Surrogate-model predictions for materials that may not exist (not first-principles results):

NaTlBaCl₆ (P312, no. 149) / ML-r2SCAN+rVV10 / mean electron mass 1.07 m_e
CeY3Tl4C8O24 (R-3) / ML-r2SCAN / mean electron mass 19.6 m_e
KAsP₂O₈ (P3̄, no. 147) / ML-r2SCAN / mean electron mass 1.50 m_e
LiAgF3 (C2/m) / ML-r2SCAN+U / mean electron mass 5.7 m_e
SrCa₄(NbO₄)₃F (P6₃, no. 173) / ML-r2SCAN / mean electron mass 6.0 m_e
RbBaVS4 (Amm2) / ML-r2SCAN / mean electron mass 1.94 m_e
Y5N2O10Cl (C2/m) / ML-r2SCAN / mean electron mass 5.9 m_e
NiAu₂HfO₆ (C2/c, no. 15) / ML-r2SCAN+U / mean electron mass 1.68 m_e
LiGd2GaGe3O11 (P-1) / ML-r2SCAN / mean electron mass 0.45 m_e
C₃H₃LiZnO₆ (P2₁3, no. 198) / ML-r2SCAN+U+rVV10 / mean electron mass 11.3 m_e
Be2B2O5 (Cmc21) / ML-r2SCAN / mean electron mass 0.67 m_e
Na₂Zn₃(TeO₃)₄·2H₂O (C2/c, no. 15) / ML-r2SCAN+rVV10 / mean electron mass 2.25 m_e
AgGa₃Te₅ (R32, no. 155) / ML-r2SCAN+rVV10 / mean electron mass 0.41 m_e
Ho₂Hf₃Sc₄Cr₃S₁₈ (P1, no. 1) / ML-r2SCAN / mean electron mass 2.49 m_e
SrCeAgS3 (C2/m) / ML-r2SCAN / mean electron mass 0.75 m_e
Cs₂MgHfS₄ (Fddd, no. 70) / ML-r2SCAN+rVV10 / mean electron mass 1.12 m_e